Estimates, from a fitted model

ML-estimated band gap [electronvolts]
SrY0.25La0.75AgTe3 | 1.5
rhombohedral FAsO2 (R-3m) | 4.7
LuMoBO6 | 3.6
DyV6Zn2BiO20 | 2.4
tetragonal Cl0.04K0.96O2 (I4/mmm) | 2.1
BaLi(BSe2)3 | 2.7
Cd0.07Ga0.95Sb0.93Te0.05 | 0.73
PSF | 3.8
MnCu2TeS6 | 1.2
YTlS2 | 2.1
Rb5Na6(FeS2)11 | 1.2
Ge0.34Sn0.66O2 | 3.9
BaSc6In4Te16 | 0.61
B4Ge0.3Si2.7O12 | 7.3
monoclinic Rb3Al2Sb3S12 (P21/c) | 2.3
orthorhombic CsGdZnO3 (Cmcm) | 4.7